Machine-learning estimates, not calculations

1. HfZrO4 (Pc), F on O's site next to Na on Zr's site, an ordered alloy: estimated HSE06 (remark: shallow levels aren't counted) ε(+1/0) − Ev 0.74 eV
2. α-quartz silica, Lu replacing Si paired with P replacing Si: estimated HSE06 Eb (Lu_Si′ + P_Si′ → (Lu_Si-P_Si)′′, isolated defects minus complex) 0.37 eV
3. lanthanum oxide (La2O3) (P-3m1), interstitial Zr (Zr_i) diffusion, hexagonal, charge state +4: surrogate r2SCAN migration barrier 1.69 eV
4. silicon (Si), substitutional N dopant paired with Fe at an interstitial site: ML-HSE06 Eb (N_Si× + Fe_i• → (N_Si-Fe_i)•, isolated defects minus complex) 1.02 eV
5. sapphire (alumina), Ga replacing Al paired with Sr replacing Al: ML-estimated HSE06 Eb (Ga_Al× + Sr_Al• → (Ga_Al-Sr_Al)•, isolated defects minus complex) 0.17 eV
6. cobalt disilicide (CoSi2) (Fm-3m), migration of the Pt_Si–V_Si pair, fluorite-type: estimated r2SCAN migration barrier 2.07 eV
7. rhombohedral lanthanum aluminate (R-3c), K replacing Al paired with Nb replacing La: estimated HSE06 (remark: shallow levels aren't counted) ε(−2/−3) − Ev 5.23 eV
8. beta-silicon nitride (P6_3/m), Hf replacing Si paired with the Si vacancy: surrogate HSE06 Eb (neutral defects, isolated defects minus complex) 1.34 eV
9. wurtzite beryllium oxide, F replacing O paired with Mo replacing Be: estimated HSE06 Eb (F_O• + Mo_Be•• → (F_O-Mo_Be)•••, isolated defects minus complex) -1.59 eV
10. yttrium oxyfluoride (YOF) (R-3m), interstitial Sn (Sn_i) diffusion, rhombohedral, charge state +4: ML-predicted r2SCAN migration barrier 2.66 eV
11. diamond-cubic Ge (Fd-3m), Sb on Ge's site next to interstitial Ni: surrogate HSE06 Eb (Sb_Ge• + Ni_i× → (Sb_Ge-Ni_i)•, isolated defects minus complex) -0.07 eV
12. 4H-silicon carbide (P6_3mc), C vacancy paired with Na at an interstitial site: ML-estimated HSE06 (remark: shallow levels aren't counted) ε(0/−1) − Ev 2.14 eV